Surrogate-model predictions

P41212 Ti5Si4(001) on P63mc CdS(10-10) by estimated r²SCAN+rVV10 (remark: this method failed a lab check: work of separation) => ideal work of separation (W_sep) 1.82 J/m²
Pd4Se(100)/AlGaN2(100) [wurtzite (11-20)] junction by estimated r²SCAN+rVV10 (remark: this method failed a lab check: work of separation) => ideal work of separation (W_sep) 2.56 J/m²
Li3P(10-10)/Li2Se(111) junction by estimated r²SCAN+rVV10 => ideal work of separation (W_sep) 0.74 J/m²
I4/mmm Mn2Au(001) on R-3m As(0001) by estimated r²SCAN+rVV10 => ideal work of separation (W_sep) 2.24 J/m²
Co2FeAl(111)/MgAl2C2(0001) junction by estimated r²SCAN+rVV10 (remark: this method failed a lab check: work of separation) => ideal work of separation (W_sep) 2.45 J/m²
I4/mcm Ta2Ni(211) on Fd-3m Si(100) by estimated r²SCAN+rVV10 (remark: this method failed a lab check: work of separation) => ideal work of separation (W_sep) 4 J/m²
Mo5Ge3(100)/InI(010) junction by estimated r²SCAN+rVV10 (remark: this method failed a lab check: work of separation) => ideal work of separation (W_sep) 1.07 J/m²
KBiS2(10-14)/ThS2(100) junction by estimated r²SCAN+rVV10 => ideal work of separation (W_sep) 0.41 J/m²
Cu3Au(111) on In2O3(01−12) (corundum structure) by estimated r²SCAN+rVV10 (remark: this method failed a lab check: a work of adhesion's change between two substrates) => separation work 1.58 J/m²
Ag(111)/GdNbO4(22-1) junction by estimated r²SCAN+rVV10 (remark: this method failed a lab check: work of separation) => ideal work of separation (W_sep) 0.8 J/m²
Ag3PO4(100)/CaSe(100) junction by estimated r²SCAN+rVV10 => ideal work of separation (W_sep) 1.32 J/m²
ThP(100)/NaCl(100) junction by estimated r²SCAN+rVV10 (remark: this method failed a lab check: work of separation) => ideal work of separation (W_sep) 0.28 J/m²
Fm-3m ScS(100) on P-62m CaP(10-10) by estimated r²SCAN+rVV10 (remark: this method failed a lab check: work of separation) => ideal work of separation (W_sep) 1.13 J/m²
V2C(010)/TeO2(101) junction by estimated r²SCAN+rVV10 (remark: this method failed a lab check: work of separation) => ideal work of separation (W_sep) 3.62 J/m²
HgIn(10-14)/TiB(001) junction by estimated r²SCAN+rVV10 => ideal work of separation (W_sep) 2.43 J/m²
PrH2(111)/InVO4(010) junction by estimated r²SCAN+rVV10 (remark: this method failed a lab check: work of separation) => ideal work of separation (W_sep) 1.97 J/m²